According to ML-r²SCAN, hexagonal Ti$_{5}$Ge$_{3}$ (P6$_{3}$/mcm, no. 193) has a plasma frequency of 2.36 eV.
According to ML-HSE06 + SOC, ZnSe/Al0.8125Ga0.1875As on InAs0.0625P0.9375(001) (remark: this method failed a lab check) has a conduction band step from ZnSe to Al$_{0.8125}$Ga$_{0.1875}$As of 0.22 eV.
According to ML-r²SCAN, the (001) face of orthorhombic Pa$_{6}$Ta$_{4}$Pb$_{3}$C$_{2}$O$_{30}$ (Pmmm, no. 47) has an E$_{surf}$ of 0.65 J m-2.
At the ML-r²SCAN level, tetragonal EuZnGaGe$_{5}$As$_{2}$ (P$\bar{4}$, no. 81) shows a bulk modulus B$_{0}$ of 64 GPa.
According to ML-r2SCAN with HSE06 band edges, Zn on Mg's site in MgBeS2 (I-42d) (remark: further charges may be stable) has a (0/-1) defect level above the top of the valence band of 4.38 eV.
At the ML-r2SCAN with HSE06 band edges level, a dinickel boride contact on β-Ga$_{2}$O$_{3}$(001) (remark: this method failed a lab check) shows an n-type barrier height of 0.57 eV.
According to ML-PBEsol, the (011) face of orthorhombic La$_{5}$Nb$_{4}$Se (Immm, no. 71) has a work function φ of 2.81 eV.
At the ML-r2SCAN+rVV10 with HSE06 band edges level, P42/mnm MgF2(101) on Pm-3m KMnF3(111) shows a valence band step from KMnF$_{3}$ to MgF$_{2}$ of -3.50 eV.
According to ML-HSE06 + SOC, the Mg$_{0.875}$Cd$_{0.125}$Te/Cd$_{0.5}$Hg$_{0.5}$Te heterojunction on CdTe(001) (remark: this method failed a lab check) has a conduction band step from Cd$_{0.125}$Mg$_{0.875}$Te to Hg$_{0.5}$Cd$_{0.5}$Te of -1.43 eV.
At the ML-r2SCAN+rVV10 level, the (100) face of cubic RbVN$_{2}$ (Fd$\bar{3}$m, no. 227) shows an E$_{surf}$ of 1.32 J m-2.
At the ML-PBEsol level, orthorhombic Co$_{3}$B$_{2}$ (Pnnm, no. 58) shows a bulk modulus B$_{0}$ of 298 GPa.
At the ML-HSE06 level, rhombohedral NaSrTa$_{2}$O$_{6}$ (R$\bar{3}$, no. 148) shows an estimated band-gap energy of 0.00 eV.
According to ML-r2SCAN+rVV10 with HSE06 band edges, CuAu(101) on SrO(110) (rock salt structure) has an n-type barrier height of 2.11 eV.
At the ML-RPBE level, the (101) face of tetragonal Ni$_{14}$CdAs (P4/mmm, no. 123) shows a CH$_{3}$ adsorption energy using the revised PBE functional of Hammer, Hansen and Nørskov of 0.65 eV.
At the ML-r²SCAN level, amorphous lanthanum calcium oxynitride (Ca/(La+Ca) = 0.09, N/(N+O) = 0.51) (remark: a learned potential made the glass) shows a static dielectric constant of 27.5.
According to ML-r2SCAN+U, tetragonal MnFeInO$_{4}$ (P4$_{1}$22, no. 91) (remark: without LO-TO splitting) has a highest-frequency Γ mode without LO–TO splitting of 642 cm^-1.